formula, theory, remark, result
"junction between SrSnO3 and LaxY1−xScO3 (x = 0.5), strained to K0.5Ag0.5Ta0.75Sb0.25O3 (001)", an ML model of a dielectric-dependent hybrid+SOC, this method failed a lab check, conduction band offset (La0.5Y0.5ScO3 relative to SrSnO3) 2.6 eV
"junction between β-Al0.25In0.25Ga1.5O3 and β-(AlxGa1−x)2O3 (x = 0.375), strained to β-Al1.25Ga0.75O3 (010)", an ML model of a dielectric-dependent hybrid+SOC, this method failed a lab check, conduction band offset (β-Al0.75Ga1.25O3 relative to β-Al0.25In0.25Ga1.5O3) 0.9 eV
"junction between KTaO3 and Sr0.5Ca0.5Zr0.5Ti0.5O3, strained to K0.5Ag0.5NbO3 (001)", an ML model of a dielectric-dependent hybrid+SOC, this method failed a lab check, conduction band offset (Sr0.5Ca0.5Zr0.5Ti0.5O3 relative to KTaO3) 0.8 eV
"junction between β-ScGaO3 and β-Ga2O3, strained to β-Al0.75Ga1.25O3 (010)", an ML model of a dielectric-dependent hybrid+SOC, this method failed a lab check, conduction band offset (β-Ga2O3 relative to β-ScGaO3) -1.2 eV
BaZrO3/LaSc0.5In0.5O3 on LaInO3(001), an ML model of a dielectric-dependent hybrid+SOC, this method failed a lab check, conduction band offset (LaSc0.5In0.5O3 relative to BaZrO3) 1.4 eV
"junction between SrHfO3 and LaxBi1−xScO3 (x = 0.5), strained to BaSn0.75Ge0.25O3 (001)", an ML model of a dielectric-dependent hybrid+SOC, this method failed a lab check, conduction band offset (La0.5Bi0.5ScO3 relative to SrHfO3) -1.2 eV
"junction between La0.5Bi0.5Al0.5Sc0.5O3 and KTaxNb1−xO3 (x = 0.75), strained to K0.5Ag0.5NbO3 (001)", an ML model of a dielectric-dependent hybrid+SOC, this method failed a lab check, conduction band offset (KTa0.75Nb0.25O3 relative to La0.5Bi0.5Al0.5Sc0.5O3) -1.2 eV
β-Al1.5Ga0.5O3/β-Al1.25In0.25Ga0.5O3 on β-Al0.25Ga1.75O3(010), an ML model of a dielectric-dependent hybrid+SOC, this method failed a lab check, conduction band offset (β-Al1.25In0.25Ga0.5O3 relative to β-Al1.5Ga0.5O3) -0.8 eV
"junction between LaAlxLu1−xO3 (x = 0.25) and LaScO3, strained to SrZr0.75Sn0.25O3 (001)", an ML model of a dielectric-dependent hybrid+SOC, this method failed a lab check, conduction band offset (LaScO3 relative to LaAl0.25Lu0.75O3) -0.7 eV
"junction between β-YGaO3 and β-(AlxIn1−x)2O3 (x = 0.75), strained to β-Al0.75Ga1.25O3 (001)", an ML model of a dielectric-dependent hybrid+SOC, this method failed a lab check, conduction band offset (β-Al1.5In0.5O3 relative to β-YGaO3) -0.4 eV
"junction between YGaO3 and PbTiO3, strained to YGa0.75Lu0.25O3 (001)", an ML model of a dielectric-dependent hybrid+SOC, this method failed a lab check, conduction band offset (PbTiO3 relative to YGaO3) -2.3 eV
"junction between AgNbO3 and PbGeO3, strained to NaTaO3 (001)", an ML model of a dielectric-dependent hybrid+SOC, this method failed a lab check, conduction band offset (PbGeO3 relative to AgNbO3) -1.3 eV
"junction between SrHfO3 and LaGaxSc1−xO3 (x = 0.75), strained to LaScO3 (001)", an ML model of a dielectric-dependent hybrid+SOC, this method failed a lab check, conduction band offset (LaGa0.75Sc0.25O3 relative to SrHfO3) 0.3 eV
"junction between BaxSr1−xZrO3 (x = 0.5) and PbZrxSn1−xO3 (x = 0.5), strained to Sr0.5Pb0.5HfO3 (001)", an ML model of a dielectric-dependent hybrid+SOC, this method failed a lab check, conduction band offset (PbZr0.5Sn0.5O3 relative to Ba0.5Sr0.5ZrO3) -1.1 eV
"junction between β-Al1.5Lu0.25Ga0.25O3 and β-(AlxGa1−x)2O3 (x = 0.375), strained to β-Al0.5Ga1.5O3 (−201)", an ML model of a dielectric-dependent hybrid+SOC, this method failed a lab check, conduction band offset (β-Al0.75Ga1.25O3 relative to β-Al1.5Lu0.25Ga0.25O3) -0.9 eV
β-Al0.75Ga1.25O3/β-Al0.25In0.25Ga1.5O3 on β-Al1.5In0.25Ga0.25O3(001), an ML model of a dielectric-dependent hybrid+SOC, this method failed a lab check, conduction band offset (β-Al0.25In0.25Ga1.5O3 relative to β-Al0.75Ga1.25O3) -0.7 eV